In place of calculations or measurements, all entries below give a machine-learned model's estimate of what the named method would yield. Some random noise has been added.

Next is Ge on Al's site next to interstitial F in zinc-blende AlAs (F-43m), where ML-hybrid DFT (HSE06) puts the pairing energy for neutral pair from neutral constituents (positive = bound) at 1.9 eV.
Estimated E$_{bind}$ (neutral defects, positive if bound) for $\mathrm{Ge_{Mg}}$–$\mathrm{Cl_{i}}$ in B1 MgO (ML-hybrid DFT (HSE06)): 4.38 eV.
With ML-hybrid DFT (HSE06), the binding energy Eb (energy released on pairing) for neutral pair from neutral constituents for a tungsten–platinum defect pair (W_Ge–Pt_i) in rutile GeO2 is 2.92 eV.
Our ML-hybrid DFT (HSE06) estimate of the binding energy (neutral pair from neutral constituents, energy cost of separating the pair) for Bi on O's site next to Re on Cu's site in Cu2O (Pn-3m) is 1.4 eV.
For an iron-for-cerium substitution adjacent to the cerium vacancy in fluorite cerium(IV) oxide, the pairing energy for neutral defects (positive if bound) at the ML-hybrid DFT (HSE06) level of theory is about 0.0 eV.
Method: ML-hybrid DFT (HSE06); property: pair binding energy (neutral pair from neutral constituents, energy released on pairing); structure: a vacancy of O next to vanadium on In's site in bixbyite In2O3 (Ia-3); value: -0.10 eV.
The ML-hybrid DFT (HSE06) data give the complex binding energy (neutral defects, energy cost of separating the pair) for As on Ga's site next to interstitial Ag in β-Ga2O3 (C2/m) as about 0.00 eV.
Going by ML-hybrid DFT (HSE06), the binding energy Eb (neutral pair from neutral constituents, > 0 is attractive) for interstitial F next to interstitial N in zinc-blende ZnS (F-43m) should be 2.10 eV.
According to ML-hybrid DFT (HSE06), the complex binding energy for neutral defects (energy released on pairing) for interstitial Fe next to interstitial Ti in rutile SnO2 (P42/mnm) equals 0.0 eV.
The entry for a lithium–cadmium defect pair (Li(i)–Cd(Ga)) in CuAu-type In0.5Ga0.5As (ordered alloy) records the ML-hybrid DFT (HSE06) binding energy E_b (energy cost of separating the pair) for neutral pair from neutral constituents as 1.2 eV.
Entry for the complex formed by manganese on the calcium site and silicon on the fluorine site in fluorite CaF2: ML-hybrid DFT (HSE06) association energy (neutral pair from neutral constituents, > 0 is attractive) = about 7.0 eV.
